Estimated by a model fitted to DFT

Compound; Symmetry; Case; Method; Remark; Result
cubic calcium difluoride (CaF2); Fm-3m, No. 225; In-for-Ca substitution neighboring the Ni interstitial; estimated HSE06 hybrid DFT; -; binding energy (positive if they attract) (In_Ca(-1) + Ni_i(-1) → In_Ca–Ni_i(-2)) 0.31 eV
monoclinic zirconium(IV) oxide; -; migration of the Co interstitial, triply positive; ML-estimated r2SCAN meta-GGA; -; migration barrier 3.45 eV
alpha-quartz SiO2; P3221; vacancy of Si next to interstitial F; estimated HSE06 hybrid DFT; shallow levels aren't counted; transition level above valence band (-1/-3) 5.03 eV
HfO2; Pca21; C on O's site next to Lu on Hf's site; ML-HSE06 hybrid DFT; shallow levels aren't counted; transition level above valence band (+3/+2) 3.01 eV
bixbyite diindium trioxide; -; migration of the H interstitial, singly positive; surrogate r2SCAN meta-GGA; -; migration barrier 0.98 eV
4H-carborundum; P63mc, No. 186; vanadium interstitial neighboring the vanadium interstitial; estimated HSE06 hybrid DFT; shallow levels aren't counted; transition level above valence band (+1/0) 2.13 eV
zinc-blende aluminium arsenide; -; C interstitial neighboring the Ni interstitial; surrogate HSE06 hybrid DFT; -; binding energy (positive if they attract) (C_i(+1) + Ni_i(+1) → C_i–Ni_i(+2)) 0.58 eV
ZB gallium monoarsenide; -; Hf-for-Ga substitution neighboring the H interstitial; ML-HSE06 hybrid DFT; shallow levels aren't counted; transition level above valence band (+2/0) 0.38 eV